Surrogate-model predictions

Within ML-predicted r²SCAN+rVV10, PtSb(101̄0) [P6₃/mmc] on an AlGaAs₂(100) [P4̄m2] [zincblende (110)] substrate (remark: this method failed a lab check: work of separation) is found to have a work of separation per unit area of 1.41 J/m2.
Gd₂BiO₂(101) [I4/mmm] on a Rh₂O₃(100) [Pbcn] substrate was studied in ML-predicted r²SCAN+rVV10 (remark: this method failed a lab check: work of separation), where its work of separation per unit area equals 2.37 J/m2.